Q: What does an ML model of a dielectric-dependent hybrid with spin–orbit coupling give for a Sr0.5Pb0.5Hf0.5Ti0.5O3/LaInxLu1−xO3 (x = 0.5) heterostructure (substrate: Ba0.5Sr0.5Zr0.5Ti0.5O3(001)) (remark: this method failed a lab check)?
A: The electron barrier from the first layer into the second is 2.15 eV.

Task: estimate the ML-HSE06 with spin–orbit coupling result for an InxGa1−xAs (x = 0.4375)/InAs heterostructure (substrate: InP(001)) (remark: this method failed a lab check).
Answer: electron barrier from the first layer into the second -0.19 eV

Task: estimate the ML-DFT-r2SCAN result for CaMgCdH6 [P-31m] (at 300 K).
Answer: isotopically pure lattice thermal conductivity 5.2 W/(m K)

Q: What does an ML model of a learned potential give for amorphous Y-Ta-Si-La-O-N (cation ratio Y:Ta:Si:La = 30:29:27:14, N/(N+O) = 0.4)?
A: The density is 5.93 g/cm³.

Task: estimate the ML-r2SCAN+rVV10 with HSE06 band edges result for a ZnGa2O4(110)/Bi2TeO5(100) junction.
Answer: valence offset (film less substrate) -1.34 eV

Q: What does ML-DFT-r2SCAN give for BaPb2Hf2S7 [I4/mmm]?
A: The hole mass is 0.71 m_e.

Task: estimate the ML-DFT-r2SCAN result for neutral V_N in Nb3Zr5N8 [Im-3m] (N-rich).
Answer: formation energy 0.84 eV

Task: estimate the ML-HSE06 with spin–orbit coupling result for Al0.375Ga0.625As0.6875P0.3125/In0.4375Ga0.5625As on GaAs(001) (remark: this method failed a lab check).
Answer: electron barrier from the first layer into the second -0.63 eV

Q: What does ML-DFT-r2SCAN give for an Y3Au/a-Al2O3 stack, with 2 O/nm² at the interface (remark: a learned potential made the glass)?
A: The unrelaxed work of separation is 3.69 J/m².

Task: estimate the ML-r2SCAN+rVV10 result for monolayer GaS on ZrN(100).
Answer: unrelaxed work of separation 1.45 J/m²

Task: estimate the ML-PBEsol+U result for RuGdSrRaO6 [C2/m].
Answer: static dielectric constant 31.8

Q: What does ML-r2SCAN+rVV10 give for Ga2Zn2MnN4 [I-42m]?
A: The formation energy is -0.43 eV/atom.

Task: estimate the ML-DFT-r2SCAN result for a NbCr2/AlN(000-1) stack.
Answer: interface energy 2.73 J/m²

Task: estimate the ML-r2SCAN with HSE06 band edges result for a WB2/InGaP2(001) stack (remark: this method failed a lab check).
Answer: electron barrier 0.72 eV

Task: estimate the ML-r2SCAN+U result for CrFeO3 [C2/m] (at a temperature of 300 K).
Answer: isotopically pure lattice thermal conductivity 27.7 W/(m K)

Q: What does ML-DFT-r2SCAN give for Ca3Pt3Ga8 [C2/m]?
A: The shear modulus is 42.9 GPa.